A fitted model's guesses for known or invented materials (not first-principles results):

[ML-r²SCAN] Ba6Ir2Au (P-31m), (10-10) surface: adsorption energy of NH3 by r2SCAN = -0.6 eV
[ML-RPBE] ZrFe₅Si₃ (No. 176), (10-11) slab: adsorption energy of OH by RPBE = -1.3 eV
[an ML model of the study of adsorption in HSE06 (starting from r²SCAN's structures)] BaNb₆O₁₆ (No. 38), (010) slab: adsorption energy of H2O by HSE06 = -1.1 eV
[ML-r²SCAN] RuOs₂Te₆ (No. 61), (001) slab: adsorption energy of H by r2SCAN = -0.5 eV